These notes report only estimates from a machine-learned model of what the named methods would give, not calculations or measurements. Some random noise has been added.

If surrogate HSE06 is used for the defect in Ge (Fd-3m) made by adding Hf at an interstitial site to a vacancy with four N on neighbouring lattice sites, the resulting trapping energy (energy released when the neutral cluster binds one more neutral interstitial) is 3.54 eV.
System: the Cr_i defect bound to the vacancy-centred CV cluster in silicon (remark: all defects neutral); functional: surrogate HSE06; interstitial trapping energy: 4.11 eV.
Surrogate HSE06 puts the neutral-state binding energy for a defect pair in SiGe, ordered as zinc blende (the real alloy is random) with an interstitial Zr atom next to Ga at a site normally held by Ge at about 1.5 eV.
Question: For the Nb interstitial as a nearest neighbour of Re occupying one Ge site in SiGe, ordered as zinc blende (the real alloy is random), what is the binding energy (energy released when two neutral defects form a neutral pair) in surrogate HSE06? Answer: 1.90 eV.
In this work, the neutral complex binding energy for one Mo atom in an interstitial position paired with the Al-on-Ge substitution at nearest-neighbour distance in germanium at the surrogate HSE06 level is about 1.31 eV.
The surrogate HSE06 result for the pair binding strength (energy by which the neutral pair lies below its separate neutral constituents) of Ge (Fd-3m) with interstitial Co sitting right next to substitutional Re is about 1.9 eV.
The surrogate HSE06 interstitial trapping energy for an interstitial vanadium atom added to a vacancy decorated with two Mg on adjacent substitutional sites in Ge (remark: all defects neutral) is about 2.62 eV.
Density functional theory with surrogate HSE06 puts the interstitial detachment energy (cost of moving the added interstitial far from the cluster, all species neutral) for a vacancy whose nearest neighbours include two Al in germanium after capturing an extra Pt atom between lattice sites at 4.1 eV.
The surrogate HSE06 number for the association energy (energy released on pairing, with all species neutral) of the first-neighbour pair formed by an interstitial vanadium atom and the Zr-on-Si substitution in SiGe (F-43m) is 1.6 eV.
Property: pair binding energy (neutral charge states, negative if unbound); system: the B_Si substitutional defect with Br substituting for Si as its nearest neighbour in Si (Fd-3m); surrogate HSE06 value: 1.4 eV.
Our surrogate HSE06 estimate of the stepwise interstitial binding energy for a single C3V defect in Si (Fd-3m) after capturing interstitial C (remark: all defects neutral) is 2.6 eV.
For the defect in germanium made by adding the B_i defect to a dopant-vacancy complex of composition BeV (remark: all defects neutral), surrogate HSE06 gives the binding energy of the added interstitial as 5.14 eV.
[surrogate HSE06] The binding energy for the F-on-Ge substitution adjacent to S substituting for Ge in germanium (remark: all defects neutral) is 1.8 eV.
